ML-r²SCAN gives hexagonal Al3 Au1 Ca3 Fe2 in P-62m a modulus of rigidity of 33.7 GPa.

ML-RPBE gives the (111) surface of Cu2Ti2SnO8 in C2/m a ΔE_O (RPBE) of 3.16 eV.